Rough figures, taken from calculations and perturbed at random

| Compound | Symmetry | Case | Method | Remark | Result |
|---|---|---|---|---|---|
| 4H-SiC | P63mc | Mg on Si's site next to O on C's site | approximate hybrid DFT (HSE06) | at or just beyond a band edge in HSE06 | charge-state transition level (2+/+) under the CBM 3.06 eV |
| 2H-tungsten disulfide | P6_3/mmc | Re_{W} | approximate hybrid DFT (HSE06) | the donor level of Re_W is probably too deep | charge-state transition level (+/0) under the CBM 0.1 eV |